Estimates for ideal, clean interfaces

R32 Ni3S2(10-11) on P63/mmc BaAgP(10-10) by ML-estimated r2SCAN+rVV10 (remark: this method failed a lab check: work of separation) → ideal work of separation 0.7 J m-2
SnO2 (110)/Cu2CdSnTe4 (101) interface by ML-estimated r2SCAN+rVV10 → ideal work of separation 1.1 J m-2